Estimated by a model fitted to DFT

ML-predicted r2SCAN+rVV10 run on Zr2Ni(110)/AuZn(110) finished: work of separation = 3.41 J/m^2